Machine-learning estimates for materials that may not exist (not first-principles results):

At the ML-r²SCAN+rVV10 with HSE06 band edges level, NaYS2(10-14) on CuInS2(110) shows a valence offset (film less substrate) of -1.33 eV. At the ML-r2SCAN level, a-Si0.84Y0.08Sc0.04Ti0.04O1.94 (remark: a learned potential made the glass) shows an estimated gap with tail states of 3.95 eV. At the ML-r²SCAN+rVV10 with HSE06 band edges level, monolayer TiS3 on Ni(111) (remark: this method failed a lab check) shows an electron barrier of 0.19 eV. According to ML-r²SCAN with HSE06 band edges, S-site N in SnBeAg2S4 (I-4, No. 82) (remark: further charges may be stable) has a transition level above valence band (0/-1) of 0.65 eV. According to ML-r²SCAN+rVV10, Pt(100) on a SiGe(110) substrate (remark: this method failed a lab check) has a work of separation of 4.58 J/m². According to ML-r2SCAN, Al4Li3NaO8 (I4/mmm, No. 139) has a mean electron mass of 0.50 electron masses. According to ML-r²SCAN+rVV10, Ni(001) on Ti2N(111) (anti-rutile structure) (remark: this method failed a lab check) has a work of separation of 3.91 J/m². At the ML-r2SCAN level, a neutral Ta vacancy in Ca2TaN3 (C2/c) (Ta-rich) shows a defect formation energy of 9.02 eV. According to ML-r2SCAN, the (001) face of GaMg2AgTe4 (I-42m, No. 121) (from the bulk band edges) has an ionization potential of 6.40 eV. According to ML-r²SCAN with HSE06 band edges, Hf-site Cu in Hf2La2O7 (Fd-3m, No. 227) (Δμ at the growth limit of lowest defect ΔH_f) (remark: further charges may be stable) has a formation energy with Fermi level in mid gap of 0.69 eV. At the ML-r²SCAN with HSE06's shift level, a-Ta0.81Si0.19O2.405 (remark: a learned potential made the glass; this method failed a lab check) shows an estimated Tauc gap of 4.80 eV. According to ML-r²SCAN with HSE06 band edges, ErAs on c-BN(110) (remark: this method failed a lab check; 4f levels left out) has an electron barrier of 2.60 eV. According to ML-HSE06, MnLiFrS2 (I-4m2, No. 119) has an estimated band gap of 3.54 eV. At the ML-r2SCAN level, a dilute Ag solute in Mn (I-43m, No. 217) shows a heat of solution from its element of 0.33 eV. According to ML-r²SCAN+U, MoCa2Na3O6 (C2/m, No. 12) has a mean electron mass of 6.4 electron masses. According to ML-r2SCAN, Sn2Nb2C (P63/mmc, No. 194) has a plasma frequency of 4.95 eV. At the ML model of the study of a defect (r²SCAN, against HSE06's band edges) level, Mg on Ti's site in Ti2SnO6 (P-31m) (remark: further charges may be stable) shows a defect's formation energy in mid-gap, under the growth that favours it of 1.52 eV. According to ML-HSE06 on a learned potential's paths, vacancy-mediated Cu self-diffusion in CuGeO3 (R-3, No. 148) (ion charge: 2, path: the easiest) has a migration barrier of 1.92 eV. According to ML-r2SCAN, Mn6NbTi5 (Immm, No. 71) has an estimated band gap of 0.00 eV. According to ML-r2SCAN, Ce3LaRb4S8 (R-3m, No. 166) has a bulk modulus of 39.9 GPa. According to ML-HSE06, LuNO4 (C2/c) has an electronic permittivity of 3.20. According to ML-r2SCAN, Mo24Si7P (Im-3, No. 204) has a plasma frequency of 4.10 eV. According to ML-PBEsol, Zr4As3Se2S3 (P4mm, No. 99) has a bulk modulus of 115 GPa. According to ML-r2SCAN, Pt2Lu5 (C2/c, No. 15) has a plasma frequency of 1.93 eV.